Surrogate-model predictions for materials that may not exist

Ra2ZnSbN (space group P21/m) | ML-r2SCAN+rVV10 | highest zone-center longitudinal optical phonon frequency 600 cm-1
Ca4In3 intermetallic (space group R-3c, rhombohedral) | ML-r²SCAN | unscreened Drude plasma frequency ħω_p 2.26 eV
NaLaSe2 (space group R-3m) | ML-r²SCAN | width of the widest forbidden frequency range between phonon bands 0 cm-1
C2SeSBr2O6F6 (space group Cc, monoclinic) | ML-r2SCAN+rVV10 shifted to the HSE06 gap | direct absorption onset at α = 10 μm⁻¹ 4.56 eV